ML-r²SCAN+rVV10 gives the TaB(010) [Cmcm]/SrCuAs(11-20) [P6_3/mmc] interface (remark: this method failed a lab check) a work of separation per unit area of 2.74 J/m².
ML-r²SCAN+rVV10 gives the PtF4(010) [Fdd2]/Ba2HfS4(001) [I4/mmm] interface (remark: this method failed a lab check) a work of separation per unit area of 1.56 J/m².
ML-r²SCAN+rVV10 gives the BaH2(100) [Pnma]/SnO2(100) [P4_2/mnm] interface (remark: this method failed a lab check) a work of separation per unit area of 1.85 J/m².
ML-r²SCAN+rVV10 predicts that the Cs2GeF6(111) [Fm-3m]/Dy2O3(110) [Ia-3] interface (remark: this method failed a lab check) has a work of separation per unit area of 0.54 J/m².
ML-r²SCAN+rVV10 predicts that the P(010) [Cmce]/CuGaS2(101) [I-42d] interface (remark: this method failed a lab check) has a work of separation per unit area of 0.36 J/m².
ML-r²SCAN+rVV10 gives the Ca3PN(110) [Pm-3m]/NaI(110) [Fm-3m] interface (remark: this method failed a lab check) a work of separation per unit area of 0.62 J/m².
ML-r²SCAN+rVV10 predicts that the Y3Ge4(001) [Cmcm]/SnS2(0001) [P-3m1] interface (remark: this method failed a lab check) has a work of separation per unit area of 1.93 J/m².
ML-r²SCAN+rVV10 predicts that the ScSb(100) [Fm-3m]/CaGeN2(001) [I-42d] interface (remark: this method failed a lab check) has a work of separation per unit area of 1.62 J/m².
ML-r²SCAN+rVV10 gives the Zr3GeO8(101) [I-42m]/PtF4(100) [Fdd2] interface (remark: this method failed a lab check) a work of separation per unit area of 1.52 J/m².
ML-r²SCAN+rVV10 predicts that the HfSe3(001) [P2_1/m]/Sb(0001) [R-3m] interface (remark: this method failed a lab check) has a work of separation per unit area of 0.34 J/m².
ML-r²SCAN+rVV10 predicts that the HgCdTe2(100) [P-4m2] [zincblende (110)]/Cu(111) [Fm-3m] interface (remark: this method failed a lab check) has a work of separation per unit area of 1.42 J/m².
ML-r²SCAN+rVV10 gives the CaMoO4(001) [I4_1/a]/SrO2(001) [I4/mmm] interface (remark: this method failed a lab check) a work of separation per unit area of 0.52 J/m².
ML-r²SCAN+rVV10 gives Pnna GeAsSe(001) on Fddd Sc2S3(001) (remark: this method failed a lab check) a work of separation per unit area of 0.35 J/m².
ML-r²SCAN+rVV10 gives R-3m Sb(0001) on P-1 HfZrO4(001) [baddeleyite (001)] (remark: this method failed a lab check) a work of separation per unit area of 0.44 J/m².
ML-r²SCAN+rVV10 predicts that the Nb(110) [Im-3m]/TaAs(001) [I4_1md] interface (remark: this method failed a lab check) has a work of separation per unit area of 4.91 J/m².
ML-r²SCAN+rVV10 predicts that the Tb(0001) [P6_3/mmc]/HfO2(111) [Fm-3m] interface (remark: this method failed a lab check) has a work of separation per unit area of 1.93 J/m².
ML-r²SCAN+rVV10 gives P-3m1 Ni2In3(01-11) on P42/nmc HfO2(001) (remark: this method failed a lab check) a work of separation per unit area of 0.73 J/m².
ML-r²SCAN+rVV10 predicts that the Ge(110) [Fd-3m]/SrTiO3(110) [Pm-3m] interface (remark: this method failed a lab check) has a work of separation per unit area of 1.24 J/m².
ML-r²SCAN+rVV10 gives the MgAg(100) [Pm-3m]/HfB2(0001) [P6/mmm] interface (remark: this method failed a lab check) a work of separation per unit area of 3.45 J/m².
ML-r²SCAN+rVV10 predicts that Fm-3m HfN(100) on P21/c Ba2Bi2O5(011) (remark: this method failed a lab check) has a work of separation per unit area of 1.52 J/m².
ML-r²SCAN+rVV10 predicts that the AlGaN2(010) [Pmc2_1] [wurtzite (10-10)]/CaGa2As2(10-14) [R-3m] interface (remark: this method failed a lab check) has a work of separation per unit area of 1.27 J/m².
ML-r²SCAN+rVV10 predicts that Cmcm Zr3AlN(001) on P21/c La2SiO5(10-1) (remark: this method failed a lab check) has a work of separation per unit area of 1.46 J/m².
ML-r²SCAN+rVV10 predicts that P2/c GdTaO4(11-1) on P21/c TaON(111) (remark: this method failed a lab check) has a work of separation per unit area of 2.33 J/m².
ML-r²SCAN+rVV10 predicts that Cmce P(010) on C2/c Cu6Sn5(001) (remark: this method failed a lab check) has a work of separation per unit area of 0.83 J/m².
ML-r²SCAN+rVV10 gives the Cd(0001) [P6_3/mmc]/Se(10-10) [P3_121] interface (remark: this method failed a lab check) a work of separation per unit area of 0.54 J/m².
ML-r²SCAN+rVV10 gives P63/mmc CuAlO2(10-10) on Pnma Ca2SiO4(100), fit 2 (remark: this method failed a lab check) a work of separation per unit area of 0.73 J/m².
ML-r²SCAN+rVV10 predicts that P6/mmm YSi2(10-11) on R-3m Sb(0001) (remark: this method failed a lab check) has a work of separation per unit area of 0.60 J/m².
ML-r²SCAN+rVV10 gives the ScB12(100) [Fm-3m]/ThN(100) [Fm-3m] interface (remark: this method failed a lab check) a work of separation per unit area of 3.14 J/m².
ML-r²SCAN+rVV10 predicts that the InGaN2(110) [Pmc2_1] [wurtzite (10-10)]/ZrO2(11-1) [P2_1/c] interface (remark: this method failed a lab check) has a work of separation per unit area of 1.65 J/m².
ML-r²SCAN+rVV10 predicts that the Ar(111) [Fm-3m]/SiO2(10-11) [P3_221] interface, coincidence cell 2 (remark: this method failed a lab check) has a work of separation per unit area of 0.17 J/m².
ML-r²SCAN+rVV10 predicts that the Ba3MgNb2O9(0001) [P-3m1]/Cu3NbSe4(110) [P-43m] interface (remark: this method failed a lab check) has a work of separation per unit area of 1.02 J/m².
ML-r²SCAN+rVV10 gives the Dy(0001) [P6_3/mmc]/BN(110) [F-43m] interface (remark: this method failed a lab check) a work of separation per unit area of 2.53 J/m².